Mg2Pd6Ag (space group P42/mnm, #136) by ML-r2SCAN => modulus of rigidity 45 GPa
MnNi3Ga (space group C2/c) by ML-r2SCAN => modulus of rigidity 67 GPa
Zr19C16As4 (space group P41, #76) by ML-r2SCAN => modulus of rigidity 137 GPa
LiAsSeO (space group Pm, #6) by ML-r²SCAN+rVV10 => modulus of rigidity 18 GPa